ML-DFT (r2SCAN) gives LaCe2CuN4(001) surface in Cmcm a γ_surf of 1.18 J m⁻².

ML-r²SCAN+rVV10 gives a-TiO2–TeO2 (89 mol% TiO2, 11 mol% TeO2) (remark: a learned potential made the glass) an E-modulus of 107 GPa.

ML-r²SCAN+rVV10 with HSE06 band edges predicts that hexagonal Ba4Ta2O9(0001) contacted by cubic YSe(100) (remark: this method failed a lab check) has an n-type barrier height of 3.00 eV.

ML-DD-RSH-CAM gives N on O's site in SI2O6 in C2/c (remark: further charges may be stable) a transition level ε(0/-1) measured from the VBM of 1.86 eV.

ML-r²SCAN+rVV10 with HSE06 band edges gives the monoclinic Bi2Se3O10(11-1)/hexagonal BN(0001) heterojunction a valence band offset ΔE_v (positive if lower in BN) of -1.19 eV.

ML-DFT (r2SCAN) predicts that Ca4BeZn3Fe3H22 in P-43m has a bulk elastic modulus of 69 GPa.

ML-DFT (r2SCAN) gives YCaInN(021) surface in Cmcm a γ_surf of 0.91 J m⁻².

ML-r²SCAN+rVV10 predicts that Pt(111) on Al-ended Ti2AlC(0001) (211 MAX structure) (remark: this method failed a lab check) has an interface separation energy of 4.85 J m⁻².

ML-r²SCAN+rVV10 predicts that Fm-3m Rh(100) on Fm-3m NaBr(100) (remark: this method failed a lab check) has a work of separation per unit area of 0.72 J m⁻².

ML-DFT (r2SCAN) predicts that AuIn3P2Te2(001) surface in P-4m2 has a work function φ of 4.86 eV.

ML-r²SCAN with HSE06's shift gives a-(La2O3)0.71(Ta2O5)0.17(Sc2O3)0.12 (remark: a learned potential made the glass; this method failed a lab check) a predicted Tauc bandgap E_g of 5.08 eV.

ML-RPBE predicts that Be2B(120) surface in Pnnm has a γ_surf of 1.53 J m⁻².

ML-DFT (PBEsol) gives RhPd5Pt6(101) surface in Immm a work function φ of 5.24 eV.

ML-DFT (r2SCAN) gives LiCa2C3H(201) surface in P4/mbm (from the bulk band edges) an ionization potential (IP) of 3.13 eV.

ML-DFT (r2SCAN) predicts that VPd15Sn4(201) surface in P4/mmm has a meta-GGA (r2SCAN) adsorption energy for *S of -2.05 eV.

ML-r²SCAN+rVV10 gives amorphous H59N10Al16C15 at 1.943 g/cm³ (remark: a learned potential made the glass) a ΔE_f of -0.41 eV/atom.